Values estimated by a neural network (not simulated directly).

ML-r2SCAN+rVV10 with HSE06 band edges gives Se (101̄0) grown on MgAl₂O₄ (100) a valence band discontinuity ΔEv (positive if higher in Se) of 3.09 eV. ML-r2SCAN meta-GGA gives Ca₅LaAg₆ [Cmmm, No. 65] an estimated band gap Eg of 0.00 eV. ML-r2SCAN with HSE06's shift predicts that a-Ti₀.₇B₀.₀₅Te₀.₂₅ (remark: a learned potential made the glass; this method failed a lab check) has an estimated optical band gap (Tauc) of 2.64 eV. ML-r2SCAN+rVV10 predicts that a NbSi₂(213̄1) slab [P6₄22, No. 181] has a surface energy of 2.50 J m-2. ML-r2SCAN meta-GGA gives a Tb₁₂U₂NiSe₁₇S(0001) slab [P3̄1m, No. 162] an adsorption energy E_ads of H at the r2SCAN level of -0.40 eV. ML-HSE06 hybrid DFT predicts that PbIn₂H₂Cl₂ [C2/m, No. 12] has an estimated band gap Eg of 1.49 eV. ML-r2SCAN meta-GGA predicts that a Mg₂PdZn(112) slab [Cmcm, No. 63] has a vacuum work function of 3.90 eV. ML-r2SCAN meta-GGA gives Tm₂GeO₅ [Pnma, No. 62] (remark: without LO-TO splitting) a highest phonon wavenumber at q = 0 (without LO–TO splitting) of 817 cm^-1. ML-HSE06 on a learned potential's paths predicts that v_Sr migration in Sr₃(BH₄)₃(BO₃) [Cmc2₁, No. 36] (ion charge: 2, path: the easiest) has a diffusion energy barrier of 1.43 eV. an ML model of the study of adsorption in HSE06 (starting from r2SCAN's structures) gives the (20-21) surface of LiZnSi [P-6m2] a hybrid-DFT (HSE06) adsorption energy for *H of -0.34 eV. ML-HSE06 hybrid DFT predicts that KInI4 [P42/mmc] has an estimated band gap Eg of 2.94 eV. ML-r2SCAN meta-GGA predicts that Sb4Pd4Pt5 [I4/m] has a plasma frequency ωp of 3.78 eV. ML-r2SCAN meta-GGA predicts that an Y₂Ta₃Ge₄(110) slab [P2₁/c, No. 14] has a vacuum work function of 2.98 eV. ML-r2SCAN and HSE06 gives GdF3 [P63/m] an electronic dielectric constant of 2.43. ML-r2SCAN+rVV10 predicts that a-Fe₀.₅₅As₀.₄₅ (remark: a learned potential made the glass) has a formation energy relative to the pure elements of 0.02 eV/atom. ML-r2SCAN meta-GGA predicts that a neutral N vacancy in Zn5CN2 [P2221] (N-rich) has a defect formation energy of 0.89 eV.